## C10H20N2NiS4 (space group Amm2)
ML-r²SCAN+rVV10 shifted to the HSE06 gap results
optical constant n at 589 nm: 1.83

## CoFe6As6NO28 (space group P21)
ML-r²SCAN+U shifted to the HSE06 gap results
optical constant n at 589 nm: 1.99

## PuCaBa2O6 (space group C2/m)
ML-r²SCAN shifted to the HSE06 gap results
optical constant n at 589 nm: 2.07

## GeNbP3O12 (space group R3c)
ML-r²SCAN shifted to the HSE06 gap results
optical constant n at 589 nm: 1.76

## Mg3Rb2F8 (space group C2/m)
ML-r²SCAN+U shifted to the HSE06 gap results
optical constant n at 589 nm: 1.36

## K2MgMn(CN)6 (space group Fm-3m)
ML-r²SCAN shifted to the HSE06 gap results
optical constant n at 589 nm: 1.68

## WRaPoO6 (space group P312)
ML-r²SCAN shifted to the HSE06 gap results
optical constant n at 589 nm: 2.20

## AgCaAs (space group P4/nmm)
ML-r²SCAN shifted to the HSE06 gap results
optical constant n at 589 nm: 4.00